Estimates, from a fitted model

# ML-estimated formation enthalpy [eV/atom]; ML-estimated modulus of compression [GPa]; ML-estimated Debye temperature [K]
ZrN0.8918P0.0182: -1.90 225 560
Nb2Ti3Mn6O17: -2.70 155 514
PdRb2I4: -1.10 10.0 106
Lu2B3 (I-43d, #220): -0.78 159 506
GeC (P63mc): 0.12 197 738
sulfurous dichloride: -0.58 6.5 149
As8S15: -0.15 14.0 207
NaPt: -0.26 83 243
lutetium oxide fluoride: -4.18 147 380
GaF5: -1.93 18.9 310
CrHo6O12: -3.54 153 397
PdBr4: -0.26 14.6 130
CsIF2: -1.98 15.2 137
Bi3AgI10: -0.37 15.0 107
BiRe: 0.32 92 175
Li17Si3.2Ge0.8: -0.25 28.6 480